{"formula": "Pd6RhRu5", "sg": "Cmmm", "xc": "ML-DFT (r2SCAN)", "energy of the lowest-lying plasmon [eV]": 8.6}
{"formula": "GaZn3Au2", "sg": "Pmc21", "xc": "ML-DFT (r2SCAN)", "energy of the lowest-lying plasmon [eV]": 11.9}
{"formula": "PtPdIrW", "sg": "I-4m2", "xc": "ML-DFT (r2SCAN)", "energy of the lowest-lying plasmon [eV]": 16.9}
{"formula": "CoNbHf2", "sg": "P4/mmm", "xc": "ML-DFT (r2SCAN)", "energy of the lowest-lying plasmon [eV]": 17.7}
{"formula": "Co2Pt5Mg", "sg": "Pbam", "xc": "ML-DFT (r2SCAN)", "energy of the lowest-lying plasmon [eV]": 21.1}
{"formula": "Ag2TiFe", "sg": "P4/mmm", "xc": "ML-DFT (r2SCAN)", "energy of the lowest-lying plasmon [eV]": 10.2}
{"formula": "Zn4Au3Pd", "sg": "Pmma", "xc": "ML-DFT (r2SCAN)", "energy of the lowest-lying plasmon [eV]": 11.8}
{"formula": "RuMgB4", "sg": "Pbam", "xc": "ML-DFT (r2SCAN)", "energy of the lowest-lying plasmon [eV]": 22.2}
{"formula": "Al9Sr5", "sg": "P42/mnm", "xc": "ML-DFT (r2SCAN)", "energy of the lowest-lying plasmon [eV]": 11.8}
{"formula": "Hf4Ge2CN", "sg": "P1", "xc": "ML-DFT (r2SCAN)", "energy of the lowest-lying plasmon [eV]": 18.9}
{"formula": "Co4ScHf3", "sg": "P4/mmm", "xc": "ML-DFT (r2SCAN)", "energy of the lowest-lying plasmon [eV]": 16.1}
{"formula": "Zn8Ag2Pt", "sg": "C2/m", "xc": "ML-DFT (r2SCAN)", "energy of the lowest-lying plasmon [eV]": 11.8}
{"formula": "MgGeIn2", "sg": "R-3m", "xc": "ML-DFT (r2SCAN)", "energy of the lowest-lying plasmon [eV]": 12.4}
{"formula": "Al2Cr3Ge", "sg": "I4mm", "xc": "ML-DFT (r2SCAN)", "energy of the lowest-lying plasmon [eV]": 18.7}
{"formula": "Ga3In2La3AcGe", "sg": "Pm", "xc": "ML-DFT (r2SCAN)", "energy of the lowest-lying plasmon [eV]": 12.4}
{"formula": "Pd6Al5O5", "sg": "P-3", "xc": "ML-DFT (r2SCAN)", "energy of the lowest-lying plasmon [eV]": 11.4}